Q: What does ML-r²SCAN give for the Al(Cd) alloy at 800 K?
A: The grain boundary segregation free energy is -0.37 eV.

Q: What does ML-r²SCAN give for TiTa on amorphous Al2O3 with 4.5 O/nm² between them (remark: a learned potential made the glass)?
A: The rigid work of separation is 2.71 J m⁻².

Task: estimate the ML-r²SCAN result for the (100) face of monoclinic C₂H₄CdIN₅ (space group P2₁/c) (from the bulk band edges).
Answer: ionisation energy 6.23 eV

Task: estimate the ML-r²SCAN result for monoclinic Al₅BiTe₅ (space group Cm).
Answer: predicted bandgap energy 1.31 eV

Task: estimate the ML-r²SCAN result for rhombohedral LaTi₂GaS₂O₅ (space group R3̄) (remark: without LO-TO splitting).
Answer: ω_max(Γ) 766 1/cm

Task: estimate the ML-r²SCAN result for monoclinic Hf₃Mn₂In₃ (space group C2/m).
Answer: formation enthalpy -0.18 eV/atom

Task: estimate the ML model of a learned potential result for amorphous Si₀.₇₅Sc₀.₁₄Mg₀.₁₁O₁.₈₂.
Answer: mass density 2.42 g cm⁻³

Q: What does ML-r2SCAN+rVV10 with HSE06 band edges give for the Ir(111)/monolayer ZrS₃ contact (remark: this method failed a lab check)?
A: The Schottky barrier height for electrons is 0.26 eV.

Task: estimate the ML-r2SCAN+U and HSE06 result for SrCoSO5 (space group C2/c).
Answer: static dielectric constant 9.9

Q: What does ML-r2SCAN+rVV10 with HSE06 band edges give for rhombohedral Ga₂O₃(0001) deposited on SrWO₄(001)?
A: The E_v(film) - E_v(substrate) is 1.02 eV.

Q: What does ML-r²SCAN give for tetragonal Hf₄Zr₆Zn₃Ga₃ (space group I4̄2d)?
A: The predicted bandgap energy is 0.00 eV.

Task: estimate the ML model of the study of a defect (r2SCAN, against HSE06's band edges, with one trapped carrier's self-interaction removed) result for In on Hf's site in HfO2 (space group P21/c) (remark: further charges may be stable).
Answer: E_f(defect) at E_F = (E_V + E_C)/2 for the most favorable chemical potentials 0.13 eV

Task: estimate the ML-r2SCAN+rVV10 result for amorphous As₁₇S₁₄Ta₆₉ (remark: a learned potential made the glass).
Answer: Young's modulus E 147 GPa

Task: estimate the ML-r2SCAN+rVV10 result for triclinic La₄Tb₂Te₃S₂O₄ (space group P1).
Answer: m_h* 0.64 m₀

Task: estimate the ML-r2SCAN with hybrid band edges, after melting in r2SCAN result for the a-Al₂Si₂O₇/InP insulator-semiconductor interface (remark: this method failed a lab check).
Answer: E_c(insulator) - E_c(semiconductor) 3.90 eV

Q: What does ML-r²SCAN give for Sc12Ni6S (space group Im-3)?
A: The plasma energy is 1.56 eV.

Q: What does ML-r2SCAN+rVV10 give for a Pt₂Ge₃(100)/Cu(111) stack, lattice match 4 (remark: this method failed a lab check)?
A: The work of separation W_sep is 2.72 J m⁻².

Q: What does ML-r²SCAN give for monoclinic Ti₃Zn₁₂SnIr₁₆ (space group P2₁/c)?
A: The electrical resistivity at 300 K is 8.5 micro-ohm cm.

Task: estimate the ML model of the study of a defect (r2SCAN+rVV10, against HSE06's band edges) result for interstitial N in Al2Si4O11 (space group P-1) (remark: further charges may be stable).
Answer: E_f(defect) at E_F = (E_V + E_C)/2 for the most favorable chemical potentials 4.11 eV

Task: estimate the ML-r2SCAN+rVV10 with HSE06 band edges result for P63/mmc Zn(0001) on Pnnm FeSe2(010) (remark: this method failed a lab check).
Answer: Schottky barrier height for electrons 1.26 eV

Q: What does ML-HSE06 + SOC give for Al0.8125Ga0.1875P/In0.25Ga0.75As0.6875P0.3125 on In0.375Ga0.625P(001) (remark: this method failed a lab check)?
A: The E_v(first layer) - E_v(second layer) is -0.80 eV.

Task: estimate the ML model of a dielectric-dependent hybrid + SOC result for the Ca₀.₅Pb₀.₅Zr₀.₇₅Sn₀.₂₅O₃/LaSc₀.₇₅Al₀.₂₅O₃ interface grown on SrTiO₃(001) (remark: this method failed a lab check).
Answer: E_c(second layer) - E_c(first layer) 0.90 eV

Task: estimate the ML-r2SCAN+rVV10 result for the (100) surface of Cd3Se2S (space group Cmc21).
Answer: surface energy per unit area 0.44 J m⁻²

Task: estimate the ML-r²SCAN result for amorphous YAlOxNy (Y:Al = 51:49, O:N = 38:62) (remark: a learned potential made the glass).
Answer: low-frequency dielectric constant 16.5

Task: estimate the ML-r2SCAN+rVV10, from the Fermi surface result for orthorhombic CoTeI (space group Pmmn).
Answer: direction-averaged plasma frequency 1.49 eV

Task: estimate the ML-HSE06 result for Ca3Al4Si2H4N10 (space group I-42m).
Answer: predicted bandgap energy 4.41 eV

Q: What does ML-HSE06 give for cubic Na₃La₃Te₂O₁₂ (space group Ia3̄d)?
A: The predicted bandgap energy is 4.72 eV.

Task: estimate the ML-r2SCAN+rVV10 with HSE06 band edges result for interstitial S in FrS2AtO8 (space group C2/m) (in the growth that favours it most) (remark: further charges may be stable).
Answer: formation energy ΔE_f with the Fermi level at the center of the bandgap 4.25 eV

Task: estimate the ML-HSE06 result for Ti on Al's site in AlSb (space group F-43m) (remark: further charges may be stable).
Answer: acceptor ionization energy (0/1−) 1.00 eV

Task: estimate the ML-r2SCAN+rVV10 result for amorphous Zr₀.₈₁Al₀.₁₃Ti₀.₀₆O₁.₉₃₅ (remark: a learned potential made the glass).
Answer: energy of formation from the elements -3.60 eV/atom

Task: estimate the ML-r2SCAN and PBEsol+U result for FeCr2Se4 (space group C2/m).
Answer: ion-clamped dielectric constant 15.6

Q: What does ML-r²SCAN give for monoclinic Mg₆MnHf₅N₁₂ (space group P2/m)?
A: The predicted bandgap energy is 0.89 eV.